ML-r²SCAN+rVV10 predicts that Ba$_{12}$Pd$_3$Te$_{25}$Y$_{15}$ [P4$_2$/m, no. 84] has a shear modulus of 25.5 GPa. ML-HSE06 with spin-orbit coupling where it matters, averaged at 300 K, over all directions gives Ca$_4$Na$_4$P$_2$Se$_{11}$Sn [P1, no. 1] a mean hole mass in HSE06 of 1.93 mₑ. ML-r²SCAN+rVV10 with HSE06 band edges predicts that Pb(001) on Ti-ended CaTiO3(010) (orthorhombic perovskite structure) has an electron barrier of 0.40 eV. ML-r²SCAN+rVV10 gives NdPdBi(110) on CuInS$_2$(101) (remark: this method failed a lab check) a work of separation of 1.32 J/m². ML-DFT (r2SCAN) gives a Pb$_3$Co gate electrode on amorphous ZrO$_2$, with 2 O/nm² at the interface (remark: a learned potential made the glass; this method failed a lab check) an effective work function of 4.40 eV. ML-HSE06 + SOC gives the GaP/In$_{0.625}$Al$_{0.0625}$Ga$_{0.3125}$As heterojunction, strained to GaAs$_{0.34}$P$_{0.66}$ (110) (remark: this method failed a lab check) a hole barrier from the first layer into the second of -0.88 eV. ML-r²SCAN+rVV10 predicts that Si$_3$Ge(112) [diamond structure (110)] on cubic CsPbBr$_3$(110) (remark: this method failed a lab check) has a work of separation of 0.78 J/m². ML-r²SCAN with hybrid band edges predicts that amorphous Zr0.8Ga0.2O1.9 on SiGe3 (remark: a learned potential made the glass; this method failed a lab check) has an electron barrier of 1.79 eV. ML-r²SCAN+rVV10 with HSE06 band edges predicts that hexagonal NbN(10-10)/trigonal Pr$_2$O$_3$(0001) (remark: this method failed a lab check; 4f levels left out) has an electron barrier of 2.76 eV. ML-DFT (r2SCAN) predicts that LaNa$_3$Se$_3$ [R-3, no. 148] has a mean electron effective mass of 1.42 m_e. ML-DFT (r2SCAN) predicts that a crystalline Ti$_3$Mo gate electrode on amorphous ZrO$_2$, with 4.5 O/nm² at the interface (remark: a learned potential made the glass) has a unrelaxed work of separation of 3.94 J/m². ML-r²SCAN with HSE06 band edges gives a Li-on-Cd substitution in AsCdGeP [I2$_1$2$_1$2$_1$, no. 24] (remark: further charges may be stable) a transition level above valence band (0/-1) of 0.00 eV. ML-DFT (r2SCAN) gives the amorphous SiO$_2$/HfO$_2$ interface modified by an oxide layer of 75 at.% Tb and 25 at.% La on a cation basis (remark: a learned potential made the glass; this method failed a lab check; the HfO2 is largely crystalline) a threshold shift of -0.477 V. ML-r²SCAN+rVV10 gives the InRh$_2$S$_4$ (111) surface [Fd-3m, no. 227] a work function of 4.53 eV. ML-HSE06 + SOC gives the In$_x$Ga$_{1-x}$N (x = 0.375)/In$_x$Ga$_{1-x}$N (x = 0.1875) heterojunction, strained to Mg$_{0.1875}$Zn$_{0.8125}$O (0001) (remark: this method failed a lab check) an electron barrier from the first layer into the second of 0.40 eV. ML-r²SCAN+U predicts that Ge$_4$Mn$_3$NiO$_{12}$ [P2$_1$, no. 4] (at a temperature of 300 K) has an isotopically pure lattice thermal conductivity of 4.6 W/(m K).